Surrogate-model predictions

| Formula | Theory | Remark | Result |
|---|---|---|---|
| film of Co2B (110) [I4/mcm] on Re (10-10) [P6_3/mmc] | ML-estimated r2SCAN+rVV10 | - | interface separation energy 5 J m-2 |
| Pm-3m YB6(111) on Pm-3m SrHg(111) | ML-estimated r2SCAN+rVV10 | - | interface separation energy 1.5 J m-2 |
| film of Mg (10-10) [P6_3/mmc] on Ir (110) [Fm-3m] | ML-estimated r2SCAN+rVV10 | - | interface separation energy 4.2 J m-2 |
| P63/mcm Mn5Ge3(10-10) on P4/mmm MnIr(110) | ML-estimated r2SCAN+rVV10 | - | interface separation energy 3.6 J m-2 |
| NbB (010)–Cu (001) interface | ML-estimated r2SCAN+rVV10 | this method has passed no lab check, and failed one on pairs that react | work of interfacial separation per unit area 3.6 J m-2 |
| Fm-3m Cu(111) on R-3 NiTiO3(0001) | ML-estimated r2SCAN+rVV10 | this method failed a lab check: work of separation | interface separation energy 1.3 J m-2 |
| film of TmNiSb (100) [F-43m] on Cu2ZnGeTe4 (001) [I-4] | ML-estimated r2SCAN+rVV10 | - | interface separation energy 1.9 J m-2 |
| film of YbIn (110) [Pm-3m] on RuO2 (110) [P4_2/mnm] | ML-estimated r2SCAN+rVV10 | - | interface separation energy 3.3 J m-2 |
| P63/mmc Tc(10-11) on Pnma TiB(101) | ML-estimated r2SCAN+rVV10 | - | interface separation energy 5.1 J m-2 |
| film of Zr2Ni (110) [I4/mcm] on PaN (111) [Fm-3m] | ML-estimated r2SCAN+rVV10 | - | interface separation energy 3.3 J m-2 |
| film of Mo2N (101) [I4_1/amd] on Ru (10-10) [P6_3/mmc] | ML-estimated r2SCAN+rVV10 | - | interface separation energy 5.6 J m-2 |
| film of Ge2ON2 (110) [Cmc2_1] on Ca2GeO4 (010) [Pnma] | ML-estimated r2SCAN+rVV10 | - | interface separation energy 2 J m-2 |